# Surrogate-model predictions for real and hypothetical materials (not calculations)

| Compound | Method | n-type barrier height [eV] |
|---|---|---|
| Cu(111) coating on wurtzite-type BeO(10−10) | ML-r2SCAN+rVV10 with HSE06 band edges | 5.34 |
| CuPd(110) coating on SiC(10−10) (4H type) | ML-r2SCAN+rVV10 with HSE06 band edges | 1.86 |
| Au(111) coating on wurtzite-type GaN(11−20) | ML-r2SCAN+rVV10 with HSE06 band edges | 1.45 |
| NiAl(110) coating on scheelite-type CaMoO₄(112) | ML-r2SCAN+rVV10 with HSE06 band edges | 0.59 |